Surrogate-model predictions

compound	symmetry	system	theory	remark	result
corundum (Al2O3)	-	Re-on-Al substitution immediately neighbouring the Mo-on-Al substitution	ML-predicted HSE06	shallow levels aren't counted	ε(+5/+4) referenced to the valence band edge 0.9 eV
3C-SiC	-	one Mo atom in place of a host C atom paired with Cl substituting for Si at nearest-neighbour distance	ML-predicted HSE06	-	binding energy (attraction positive) for Cl_Si(0) + Mo_C(0) → Cl_Si–Mo_C(0) 2.52 eV
monoclinic HfO2	P21/c	C_Hf-Sn_Hf complex	ML-HSE06	shallow levels aren't counted	transition level above valence band (+3/+2) 0.3 eV
Si-I	-	Se occupying one Si site directly beside Sb on the Si sublattice	ML-HSE06	-	Fermi-level-dependent binding energy at mid-gap 0.32 eV
C	Fd-3m	mobile interstitial S [-2], diamond-cubic	ML-estimated r2SCAN	-	hopping barrier for long-range diffusion 4.03 eV
bixbyite In2O3	Ia-3	interstitial H next to interstitial vanadium (V, which isn't a vacancy)	ML-estimated HSE06	-	binding energy (positive if they attract) (H_i(+1) + vanadium_i(+2) → H_i–vanadium_i(+3)) -0.53 eV
HfZrO4	Pc	substitutional zinc on the zirconium sublattice beside tungsten at a hafnium site, an ordered alloy	ML-estimated HSE06	-	association energy for W_Hf(0) + Zn_Zr(-2) → W_Hf–Zn_Zr(-2) 0.2 eV